Estimated by a model fitted to DFT

* P4/mmm TiAlN2(001) [rock salt (100)] on Pm-3m KMgF3(110): ML-r2SCAN+rVV10 (remark: this method failed a lab check: work of separation) work of separation 1.08 J m⁻²
* LaRh(001)/zinc-blende BN(110): ML-r2SCAN+rVV10 (remark: this method failed a lab check: work of separation) work of separation 1.56 J m⁻²
* Mo3Al2C(100)/HfN(100): ML-r2SCAN+rVV10 work of separation 3.01 J m⁻²
* ScSi(001)/LaCuO3(11-20): ML-r2SCAN+rVV10 work of separation 3.94 J m⁻²
* Co2MnSi(110)/LaZn5(0001): ML-r2SCAN+rVV10 work of separation 3 J m⁻²
* Ir(110)/ZrGe2(001): ML-r2SCAN+rVV10 work of separation 4.45 J m⁻²
* R-3m Bi(0001) on Pbca PdS2(001): ML-r2SCAN+rVV10 (remark: this method failed a lab check: work of separation) work of separation 0.4 J m⁻²
* Im-3m W(100) on I-42m Cu2HgGeS4(103): ML-r2SCAN+rVV10 (remark: this method failed a lab check: work of separation) work of separation 3.16 J m⁻²
* TmIn3(100)/Nb5Se4(100): ML-r2SCAN+rVV10 work of separation 0.93 J m⁻²
* Cr(110) on fluorite-structured CdF2(111): ML-r2SCAN+rVV10 (remark: this method failed a lab check: a work of adhesion's change between two substrates) work of separation 1.74 J m⁻²
* Nb2GaC(0001)/CdP2(110): ML-r2SCAN+rVV10 (remark: this method failed a lab check: work of separation) work of separation 2.9 J m⁻²
* V(110) on C40-structured VSi2(11−21): ML-r2SCAN+rVV10 (remark: this method has passed no lab check, and failed one on pairs that react) work of separation 4.59 J m⁻²
* I4/mmm ZrH2(101) on I4/mmm WSi2(101): ML-r2SCAN+rVV10 work of separation 2.62 J m⁻²
* MnAs(10-10)/NiGe(001): ML-r2SCAN+rVV10 work of separation 1.62 J m⁻²
* TaSi2(0001)/Cu3Au(111): ML-r2SCAN+rVV10 work of separation 3.39 J m⁻²
* YGa2(10-11)/Nb(110): ML-r2SCAN+rVV10 work of separation 3.04 J m⁻²